Calculated results with some random noise added

## GaSb-I, hydrogen interstitial
approximate HSE06 results
remark: the host may rearrange around H_i(-1)
location of ε(+1/-1) above the valence band edge: 0.72 eV

## α-quartz SiO2, substitutional As on the Si site adjacent to substitutional Mg on the Si site
approximate HSE06 results
transition level above valence band (0/-1): 2.33 eV